# Approximate values from a learned model for possibly hypothetical materials

Within ML-r²SCAN, åkermanite-type CoSr2Si2O7 is found to have a maximum e_33 over all directions of 0.04 C m⁻².

rhombohedral PrBiS3 (R3c) was studied in ML-r²SCAN, where its maximum e_33 over all directions equals 1.80 C m⁻².

Within ML-r²SCAN, tetragonal Zn2CdMg2Te5 (I-4m2) is found to have a maximum e_33 over all directions of 0.07 C m⁻².

tetragonal Zn2CdBaS4 (I-42m) was studied in ML-r2SCAN+rVV10 and r2SCAN, where its maximum e_33 over all directions equals 0.24 C m⁻².